Machine-learning estimates, not calculations

SiO2 in P3221, P migration by the interstitial mechanism, α-quartz, charge +5 by estimated DFT-HSE06 → migration barrier 1.93 eV
diamond-cubic germanium, rhenium diffusing interstitially, 2+ charge state by ML-DFT-r2SCAN → migration barrier 1 eV
4H-carborundum, lithium–vacancy pair moving on the carbon sublattice, 1+ charge state by ML-DFT-HSE06 → migration barrier 4.04 eV
zincblende gallium(III) antimonide in F-43m, cubic, (V_Sb + K_Ga) complex by ML-DFT-HSE06 (remark: shallow levels aren't counted) → transition level (+/-) above Ev 0.25 eV
monoclinic hafnium(IV) oxide in P21/c, monoclinic, (Mn_i + W_Hf) complex by estimated DFT-HSE06 (remark: shallow levels aren't counted) → triple acceptor level (2-/3-) below Ec 0.33 eV
zircon (ZrSiO4), (Fe_Si + Al_Zr) complex by ML-DFT-HSE06 → E_bind (energy cost of separating the pair) for Al_Zr^- + Fe_Si^+ → (Al_Zr–Fe_Si)^0 0.91 eV
alpha-Al2O3 in R-3c, Si on Al's site next to interstitial Na by ML-predicted DFT-HSE06 (remark: shallow levels aren't counted) → transition level (2+/0) above Ev 6.19 eV
CaF2 in Fm-3m, S migration by the interstitial mechanism, fluorite-type, charge -2 by ML-DFT-r2SCAN → migration barrier 0.92 eV
zincblende boron monoarsenide, calcium–vacancy pair moving on the boron sublattice, 2+ charge state by estimated DFT-r2SCAN → migration barrier 3.6 eV
ZrO2 in P21/c, W migration by the interstitial mechanism, monoclinic, charge +3 by surrogate DFT-r2SCAN → migration barrier 2.68 eV
HfZrO4 (hafnium zirconate) in Pc, monoclinic, (V_O + Ag_Zr) complex, atomically ordered alloy by ML-estimated DFT-HSE06 → E_bind (energy cost of separating the pair) for Ag_Zr^- + V_O^2+ → (Ag_Zr–V_O)^+ 1.52 eV
wurtzite aluminium nitride, palladium diffusing interstitially, 2+ charge state by estimated DFT-r2SCAN → migration barrier 1.51 eV
wurtzite zinc monoxide in P63mc, hexagonal, (Mn_i + Ga_Zn) complex by surrogate DFT-HSE06 (remark: shallow levels aren't counted) → transition level (4+/3+) above Ev 0.18 eV
zinc-blende GaAs in F-43m, interstitial N next to interstitial vanadium (V, which isn't a vacancy) by ML-DFT-HSE06 (remark: shallow levels aren't counted) → double donor level (2+/+) above Ev 0.01 eV
diamond-cubic carbon, fluorine–vacancy pair moving on the carbon sublattice, neutral charge state by surrogate DFT-r2SCAN → migration barrier 5.63 eV
diamond cubic Si in Fd-3m, N on Si's site next to Ti on Si's site by estimated DFT-HSE06 → E_bind (energy cost of separating the pair) for N_Si^- + Ti_Si^0 → (N_Si–Ti_Si)^- 1.17 eV